Estimates, from a fitted model

For each compound: ML-estimated thermal expansion coefficient α [×10⁻⁶ K⁻¹]; ML-estimated indentation hardness [GPa]; ML-estimated thermal conductivity λ [W/(m K)]; ML-estimated ΔH_f [eV/atom]
Pd3Mo 10.0 3.13 32.1 -0.08
Tb₀.₉₇Er₀.₀₃Sb (Fm-3m) 11.0 3.08 11.9 -1.3
Na₀.₉₄Ti₀.₃₈Ni₀.₆₂O₂ 12.1 5.9 3.41 -2.2
Ca4LaBi2O3 18.6 3.07 6.8 -2.4
Y₂.₈Ca₀.₂InO₆ 9.1 9.1 4.02 -3.4
Ba₄O₆Pd 13.2 5.8 1.49 -2.4
TiC₀.₉₁N₀.₀₉ 8.4 30.4 37.0 -1.0
Sr3Si4O11 10.3 6.5 2.48 -3.4
Sc0.36In0.64N 6.0 9.0 14.9 -0.78
TaN0.282C0.658 7.1 17.9 44.5 -0.9
La₃Rh₂N₃ 10.2 6.4 5.4 -1.2
Li₂₄Ge₁₃₆ 11.9 4.53 14.2 -0.06
NaCdN 21.0 3.61 5.8 -0.01
SrCa₂O₃ 12.9 5.6 8.6 -3.2
Ga₂Fe₃Si₃O₁₂ 5.7 12.7 3.77 -2.4
Sb₁.₆P₀.₄O₅ 6.6 7.4 5.1 -1.7
Hf₂InN 8.5 3.72 23.0 -1.1
In₂Ga₆CuO₁₃ 7.3 9.6 5.4 -2.0
K3SiSe3 28.3 0.99 0.96 -1.3
Co₀.₇₂Ba₀.₂₈O 12.2 6.5 2.73 -1.7
In₂S₂.₇₅Se₀.₂₅ 12.3 2.37 1.61 -0.73
Mn0.6Mg0.4O 11.3 6.6 7.2 -2.5
Na₃AlO₄ 18.9 3.41 3.13 -2.2
Ni0.59Mg0.41O 11.3 7.8 17.4 -2.0